Neural-network predictions for known or invented materials.

* Al2Te2S (Pmmn), interstitial S: ML-HSE (remark: further charges may be stable) (+1/0) donor level above the valence band 0.41 eV
* Cs₂NaGdCl₆ double perovskite, Clᵢ: ML-r2SCAN+rVV10 with HSE06 band edges (remark: further charges may be stable) (+1/0) donor level above the valence band 1.44 eV
* tetragonal LuTaO₄ (I4₁/a), W_Ta: ML-DD-RSH-CAM (remark: further charges may be stable) (+1/0) donor level above the valence band 4.38 eV
* tetragonal Mn₂TiO₄ (I4/mmm), La_Mn: ML-HSE (remark: further charges may be stable) (+1/0) donor level above the valence band 2.22 eV
* triclinic Y₃₆W₅SeO₇₂ (P-1), V_O: ML-DD-RSH-CAM (remark: further charges may be stable) (+1/0) donor level above the valence band 3.97 eV
* trigonal Y₂O₃ (P-3m1), Ca_Y: ML-r2SCAN with HSE06 band edges (remark: further charges may be stable) (+1/0) donor level above the valence band 0.55 eV
* monoclinic Bi₂ZnTiO₆ (P2₁/c), As_O: ML-DD-RSH-CAM (remark: further charges may be stable) (+1/0) donor level above the valence band 2.20 eV
* Sr2Cr2Kr4NF21 (C2/m), Li on Sr's site: ML-r2SCAN with HSE06 band edges (remark: further charges may be stable) (+1/0) donor level above the valence band 0.62 eV
* Ca2Ti3O8 (C2/m), interstitial H: ML-HSE (remark: further charges may be stable) (+1/0) donor level above the valence band 3.82 eV
* orthorhombic Li₂PtO₂ (Cmc2₁), Liᵢ: ML-HSE (remark: further charges may be stable) (+1/0) donor level above the valence band 2.48 eV
* monoclinic Mg₃Te₂S (Cc), Te_S: ML-r2SCAN+rVV10 with HSE06 band edges (remark: further charges may be stable) (+1/0) donor level above the valence band 0.17 eV
* cubic COS (P2₁3), V_O: ML-DD-RSH-CAM (remark: further charges may be stable) (+1/0) donor level above the valence band 1.84 eV
* rhombohedral Pd₂Sc₂Se₃ (R-3m), Mo_Pd: ML-r2SCAN+rVV10 with HSE06 band edges (remark: further charges may be stable) (+1/0) donor level above the valence band 0.49 eV
* tetragonal SiO₂ (P4₂22), Na_Si: ML-HSE (remark: further charges may be stable) (+1/0) donor level above the valence band 1.33 eV
* monoclinic Ga₂TeS₂ (Cc), Si_Ga: ML-r2SCAN+rVV10 with HSE06 band edges (remark: further charges may be stable) (+1/0) donor level above the valence band 2.00 eV
* monoclinic PdTeO₃ (P2₁/m), Cuᵢ: ML-HSE (remark: further charges may be stable) (+1/0) donor level above the valence band 1.85 eV
* SrLaPS (P212121), interstitial Sr: ML-r2SCAN+rVV10 with HSE06 band edges (remark: further charges may be stable) (+1/0) donor level above the valence band 1.41 eV
* trigonal BaSb₂O₆ (P-31m), Co_Sb: ML-r2SCAN with HSE06 band edges (remark: further charges may be stable) (+1/0) donor level above the valence band 1.06 eV
* stannite Cu₂HgSnS₄, Sᵢ: ML-HSE (remark: further charges may be stable) (+1/0) donor level above the valence band 0.36 eV
* cubic Mg₃ZnO₄ (Pm-3m), Sc_Mg: ML-DD-RSH-CAM (remark: further charges may be stable) (+1/0) donor level above the valence band 5.86 eV
* tetragonal AlN (P4₂/mnm), Ti_Al: ML-r2SCAN with HSE06 band edges (remark: further charges may be stable) (+1/0) donor level above the valence band 3.63 eV
* hexagonal Ca₁₂MoW₃N₁₆ (P6₃/m), Moᵢ: ML-r2SCAN with HSE06 band edges (remark: further charges may be stable) (+1/0) donor level above the valence band 2.49 eV
* tetragonal Sr₄SbPO (I4mm), La_Sr: ML-r2SCAN+rVV10 with HSE06 band edges (remark: further charges may be stable) (+1/0) donor level above the valence band 1.76 eV
* Pr2Ti3O8Cl2 (Pbcn), Zr on Ti's site: ML-DD-RSH-CAM (remark: further charges may be stable; 4f levels left out) (+1/0) donor level above the valence band 1.47 eV